Machine-learning estimates for real and hypothetical materials (not calculations):

[ML-HSE06 + SOC] Al0.75Ga0.25As0.9375P0.0625/InGaP (In fraction 0.125) heterojunction, strained to InP (001) (remark: this method failed a lab check): CBM of In0.125Ga0.875P relative to Al0.75Ga0.25As0.9375P0.0625 = -0.22 eV
[ML-r2SCAN meta-GGA] MgB2O(OH)6 [P42/n]: electronic contribution to the dielectric constant from r2SCAN = 2.45
[ML-HSE06 + SOC] In0.25Al0.1875Ga0.5625As/InP heterojunction, strained to InP (001) (remark: this method failed a lab check): VBM of In0.25Al0.1875Ga0.5625As relative to InP = 0.43 eV
[ML-r2SCAN+U] Ca2LaFe15O27 [P21/c]: CBM effective mass = 2.8 m₀
[ML-HSE06 + SOC] InGaN (In fraction 0.125)/AlN heterojunction, strained to In0.0625Al0.9375N (0001) (remark: this method failed a lab check): CBM of AlN relative to In0.125Ga0.875N = 1.72 eV
[ML-r2SCAN meta-GGA] ErZn [Pm-3m], Er and Zn on each other's sites, charge: 0: formation energy of a close antisite pair = 2.43 eV
[ML-HSE06 on a learned potential's paths] MgFe5P3WO17 [Pc], Mg migration by the vacancy mechanism, charge: 2, path: the easiest: E_m = 1.66 eV
[ML-r2SCAN meta-GGA] NiLa2TmRu [P4/mmm]: unscreened plasma frequency = 3.90 eV
[ML-r2SCAN meta-GGA] Ir3Si2 [R-3c]: estimated electronic band gap = 0.00 eV
[ML-r2SCAN+rVV10 with HSE06 band edges] interface between Pb (111) and fluorite-type BaF2 (111): n-SBH = 3.37 eV
[ML-r2SCAN+D4] (10-14) As2O2S surface [R-3m]: IP = 5.47 eV
[ML-r2SCAN meta-GGA] CoRh7 [Fm-3m]: formation energy = 0.00 eV atom⁻¹
[ML-r2SCAN and r2SCAN+rVV10] Rb2TaOCl5 [I4mm]: static dielectric constant ε_0 = 6.31
[ML-r2SCAN meta-GGA] Li3US4 [I4/mmm]: CBM effective mass = 6.0 m₀
[ML-r2SCAN+rVV10] Mg2TeAs [P21/c]: isotopically pure average lattice thermal conductivity at 300 K (r2SCAN, BTE) = 1.88 W/m-K
[ML-r2SCAN on a learned potential's paths] Y8Zr5Sb [I-4], Y_i migration, path: the easiest: E_m = 0.48 eV
[ML-r2SCAN+rVV10] K3Na9Li6Al6Sb4As8 [P-1]: bulk modulus B = 33.2 GPa
[an ML model of the study of adsorption in HSE06 (starting from r2SCAN's structures)] (-121) ScTi9Co9 surface [P-1]: oxygen adsorption energy calculated with the HSE06 hybrid functional = -2.88 eV
[ML-r2SCAN+rVV10] amorphous Co37La35Hf28 oxide (remark: a learned potential made the glass): elastic modulus = 98 GPa
[ML-r2SCAN+rVV10 with HSE06 band edges] I4/mcm Ni2B(110) on I-42m Cu2HgSiTe4(110), fit 3 (remark: this method failed a lab check): n-SBH = 0.36 eV
[ML-r2SCAN meta-GGA] Ge2Al2S7 [P1]: optical dielectric constant = 5.01
[ML-r2SCAN meta-GGA] TbZr4GePt5 [P63/mmc]: bulk modulus B = 163 GPa
[ML-r2SCAN+rVV10] Pm-3m YAg(110) on Fm-3m LiF(100) (remark: this method failed a lab check): work per unit area to separate the interface into two free surfaces = 0.41 J m⁻²
[an ML model of a learned potential] a-Ti0.37Al0.34Ta0.19Si0.1O1.925: specific mass = 4.35 g/cm³